Estimated by a model fitted to DFT

When Ta on Hf's site next to interstitial Fe in monoclinic HfO2 (space group P21/c) is calculated with ML-estimated hybrid DFT (HSE06), the binding energy (positive if they attract) (Fermi level at the host's own trapped hole's level) is -1.26 eV.